# Surrogate-model predictions for known or invented materials (not first-principles results)

| Crystal | Symmetry | Case | Method | Lattice thermal diffusivity [mm²/s] |
|---|---|---|---|---|
| ordered Al$_{2}$Ge$_{0.5}$Si$_{0.5}$Te | P3m1 | at 300 K | ML-r²SCAN+rVV10 | 15 |
| BeCsBr$_{3}$ | C2/m | at 300 K | ML-r²SCAN+rVV10 | 0.37 |